According to ML-HSE, Zr3I2Br4 in #156 has an electronic contribution to the dielectric constant of 8.7.

At the ML-HSE level, CaBaP4O12 in #14 shows an electronic contribution to the dielectric constant of 2.49.

According to ML-HSE, strontium zirconium nitride (SrZrN2) in #65 has an electronic contribution to the dielectric constant of 6.41.

According to ML-r2SCANh, tribarium tungstate in #225 has an electronic contribution to the dielectric constant of 3.95.